Estimated by a model fitted to DFT

## wurtzite AlN (space group P63mc), nearest-neighbor pair of an Al vacancy and P replacing a N atom
ML-estimated HSE06 results
binding energy of the pair in charge state 0: 3.4 eV

## ZB InP, nearest-neighbor pair of a K atom at an interstitial site and a Cd atom occupying an In site
ML-predicted HSE06 results
complex binding energy, Cd_In(-1) + K_i(+1) → Cd_In–K_i(0): 0.45 eV

## BN (space group F-43m), 1NN complex of a single Sr atom replacing B with an interstitial Mn atom
surrogate HSE06 results
binding energy (attraction positive) for Sr_B(-1) + Mn_i(+1) → Sr_B–Mn_i(0): 1.74 eV

## monoclinic ZrO2, As_Zr-Cl_i complex
estimated HSE06 results
binding energy (positive if they attract) (Fermi level at mid-gap): 0.6 eV

## bixbyite Y2O3, Sb on Y's site next to interstitial O
ML-predicted HSE06 results
complex binding energy, Sb_Y(+2) + O_i(+1) → Sb_Y–O_i(+3): -0.49 eV

## diamond, Co_i interstitial beside a Be_C substitution
ML-predicted HSE06 results
complex binding energy, Be_C(-1) + Co_i(+1) → Be_C–Co_i(0): 2.93 eV

## monoclinic HfO2, substitutional Ta on the Hf site with Mn occupying one Hf site as its nearest neighbour
surrogate HSE06 results
binding energy in the neutral charge state: 3.01 eV

## bixbyite In2O3, N_O substitution beside Be at an In site
ML-HSE06 results
binding energy (positive if they attract) (Fermi level at the host's own trapped hole's level): 2.14 eV

## monoclinic Ga2O3, F on O's site next to interstitial Mn
ML-estimated HSE06 results
binding energy (positive if they attract) (between neutral defects): 0.08 eV

## 4H-SiC, As on C's site next to As on Si's site
surrogate HSE06 results
fixed-charge binding energy (q = +1): -0.01 eV

## rutile GeO2, As_Ge-Cl_O pair
ML-estimated HSE06 results
binding energy (positive if they attract) (As_Ge(-1) + Cl_O(+1) → As_Ge–Cl_O(0)): 0.96 eV

## quartz (SiO2) (space group P3221), nearest-neighbor pair of an extra, interstitial K atom and an O_Si substitution
ML-predicted HSE06 results
fixed-charge binding energy (q = +2): 0.14 eV